Within ML-r2SCAN, the (112̄0) surface plane of MoHfC₂ [R3m, No. 160] is found to have a surface energy σ of 3.1 J/m^2.